Values estimated by a neural network for possibly hypothetical materials (not first-principles results).

At the ML-r²SCAN level, the (100) surface of KSnO3B [Pnma] shows an IP of 4.7 eV.
At the ML-r2SCAN+rVV10 level, Ba3SrLi4Y4Mg12N16(01-13) surface [P3m1, #156] shows a specific surface energy of 1.1 J/m².
At the ML-r²SCAN level, diamond(110) contacted by TiRe shows an energy per unit interface area of 3.3 J/m².
According to ML-RPBE, ScV4Pd5(100) surface [Cmmm, #65] has a RPBE-calculated hydrogen adsorption energy ΔE_H* of -0.6 eV.
At the ML-r²SCAN level, amorphous Sr48Si33La19 oxide (remark: a learned potential made the glass) shows a ΔE_form of -3.3 eV/atom.
According to ML-r2SCAN+rVV10 with HSE06 band edges, the cubic Rb2Se(111)/tetragonal AgGaS2(110) heterojunction has an Ev(Rb2Se) - Ev(AgGaS2) of 1.5 eV.
At the ML-RPBE level, Sc4N3Se(111) surface [Cmmm, #65] shows a RPBE adsorption energy of OH of -1.3 eV.
At the ML-r²SCAN level, amorphous Co56Ni32Zr12 (remark: a learned potential made the glass) shows a ρ of 8.6 g/cm³.
At the ML-r2SCAN with HSE06's shift level, amorphous Ti54Mg28Hf18 oxide (remark: a learned potential made the glass; this method failed a lab check) shows an estimated optical band gap Eg from the Tauc plot of 4.3 eV.
At the ML-r²SCAN level, amorphous HfSiO4 covered by crystalline Hf3TaN4 (remark: a learned potential made the glass) shows an ideal work of separation with unrelaxed surfaces of 0.7 J/m².
At the ML-r2SCAN+rVV10 level, amorphous As29Ge16S12Se43 (remark: a learned potential made the glass) shows a modulus of elasticity of 17 GPa.
According to ML-G0W0 with spin-orbit coupling, Li2Cd3GeTe3SeS2 [P1, #1] has an estimated electronic band gap of 2.1 eV.